Te in the Al matrix (T = 700 K) by ML-r2SCAN meta-GGA → grain-boundary segregation free energy ΔG_seg -1.1 eV
Ca7Y7GaNi8F54 (P-1) by ML-r²SCAN+U → B_0 79 GPa